CuSbS2(001) [Pnma]/Y2O3(110) [Ia-3] heterostructure / ML-r²SCAN+rVV10 with HSE06 band edges / valence-band offset (film minus the substrate) 2.1 eV
Ar(110) [Fm-3m]/BaTe3(001) [P-42_1m] heterostructure / ML-r²SCAN+rVV10 with HSE06 band edges / valence-band offset (film minus the substrate) -4.9 eV
GaN(11-20) [P6_3mc]/BaO(100) [Fm-3m] heterostructure / ML-r²SCAN+rVV10 with HSE06 band edges / valence-band offset (film minus the substrate) 1.3 eV
CaWO4(001) [I4_1/a]/BeSe(110) [F-43m] heterostructure / ML-r²SCAN+rVV10 with HSE06 band edges / valence-band offset (film minus the substrate) -3.5 eV
YScO3(001) [Pnma]/CuBr(110) [F-43m] heterostructure / ML-r²SCAN+rVV10 with HSE06 band edges / valence-band offset (film minus the substrate) -1.7 eV
BaZrO3(100) [Pm-3m]/NaMgAs(001) [P4/nmm] heterostructure / ML-r²SCAN+rVV10 with HSE06 band edges / valence-band offset (film minus the substrate) -2.7 eV
P63mc ZnS(10-10) [4H polytype] on P4/nmm LaOCl(001) / ML-r²SCAN+rVV10 with HSE06 band edges / valence-band offset (film minus the substrate) 1.4 eV
F-43m ZnTe(100) on Pn-3m Cu2O(110) / ML-r²SCAN+rVV10 with HSE06 band edges / valence-band offset (film minus the substrate) 0.3 eV
SrAgP(10-10) [P6_3/mmc]/SiO2(01-11) [P3_221] heterostructure, lattice match 3 / ML-r²SCAN+rVV10 with HSE06 band edges / valence-band offset (film minus the substrate) 5.3 eV
Cu2ZnSiS4(010) [Pmn2_1]/AgAlTe2(103) [I-42d] heterostructure / ML-r²SCAN+rVV10 with HSE06 band edges / valence-band offset (film minus the substrate) -0.4 eV
GaS(0001) [P6_3/mmc]/BaO2(001) [I4/mmm] heterostructure / ML-r²SCAN+rVV10 with HSE06 band edges / valence-band offset (film minus the substrate) -0.3 eV
Pnma GeS(100) on P-31m BaSb2O6(10-12) / ML-r²SCAN+rVV10 with HSE06 band edges / valence-band offset (film minus the substrate) 3.5 eV